At the ML-r²SCAN+D3 level, amorphous Si11Ga20Ge4Se65 (remark: a learned potential made the glass) shows a formation energy E_f of -0.43 eV atom⁻¹.
At the ML-r²SCAN level, a dilute Co solute in Rh (space group Fm-3m) shows a solution energy referenced to the solute's elemental chemical potential of 0.16 eV.
At the ML-r²SCAN+rVV10 level, Nb2O5-Al2O3-Y2O3 glass (28 mol% Al2O3 and 19 mol% Y2O3, balance Nb2O5) (remark: a learned potential made the glass) shows a ρ of 4.47 g cm⁻³.
At the ML-r²SCAN+rVV10 with HSE06 band edges level, the Pt3Sn(111)–tetragonal zirconia-type ZrO2(001) interface shows an n-type barrier height of 1.57 eV.
At the ML-DD-r²SCANH with spin-orbit coupling level, OsGe4P4 (space group P1) shows an estimated energy gap of 1.57 eV.
At the ML-r²SCAN level, Gd2CoSn6 (space group Cmmm) shows a ΔH_f of -0.42 eV atom⁻¹.
According to ML-HSE, Cu-site Zr (ZrCu) in wurtz-stannite Cu2CdSiS4 (remark: further charges may be stable) has a (0/1+) donor level above the valence band of 1.78 eV.
At the ML-HSE06 + SOC level, an Al0.125Ga0.875As0.5625Sb0.4375/In0.625Ga0.375As0.6875Sb0.3125 heterostructure, strained to InP (001) (remark: this method failed a lab check) shows a CBM of the second layer relative to the first layer of -0.47 eV.
According to ML-r²SCAN+rVV10 with HSE06 band edges, P63/mmc BaNiO3(10-10) on P31c Si3N4(10-10) has a VBM of the film relative to the substrate of -1.44 eV.
At the ML-r²SCAN level, a neutral O monovacancy (VO) in Ag2HfIrO5 (space group C2/m) (O-rich) shows an E_f of 2.93 eV.
According to an ML model of the study of a defect (r²SCAN, against HSE06's band edges, with one trapped carrier's self-interaction removed), Al-site Be (BeAl) in AlN (aluminium nitride) (space group P6_3mc) (remark: further charges may be stable) has a ΔE_f of the defect at midgap under optimal growth conditions for its formation of 1.04 eV.
At the ML-r²SCAN level, crystalline Ti3Nb on amorphous ZrO2 (remark: a learned potential made the glass) shows an unrelaxed interfacial separation energy per unit area of 4.70 J/m^2.